Estimates, from a fitted model

Columns: ML-estimated thermal expansion coefficient [10⁻⁶/K]; ML-estimated Young's modulus E [gigapascals]
Hf4TaC4.606Ge0.094: 7.4, 443
C4ScSiTi6: 8.9, 310
La6Al2SnS14: 11.6, 70
O8Zr5: 8.6, 218
C5Dy9Fe9Sn2: 9.0, 142
B4Ga3LaO12: 7.8, 161
CrLa2O6Ru: 9.8, 164
AlN3Zr4: 8.6, 272
CsZnF3: 20.6, 58
Na0.98Fe0.24Co0.76O2: 11.7, 183
Nb0.01Ir0.99 (No. 64): 6.6, 521
GaGe5KO21Pb9: 12.8, 64
Na0.99Fe0.72Ni0.28O2: 11.6, 150
Al0.75O0.25: 13.4, 134
Al2O8PbSn2: 4.3, 124
SO: 30.9, 16.5
CrF13K3Nb2O3: 25.0, 32.0
Ba3CoO9P2 (No. 164): 12.2, 104
CsAlSiS4: 20.0, 27.2
AgAu2Ca: 18.7, 69
Si2Rh3: 10.8, 220
La0.98Co0.99Ir0.01O3: 10.9, 178
Bi3F5Mo4O10: 12.5, 104
AuPb4: 24.1, 29.1